According to ML-r²SCAN+D3, glassy Ga–Sb–Se–S (6 at.% Ga, 21 at.% Sb, 56 at.% Se and 17 at.% S) (remark: a learned potential made the glass) has a formation energy of -0.1 eV/atom.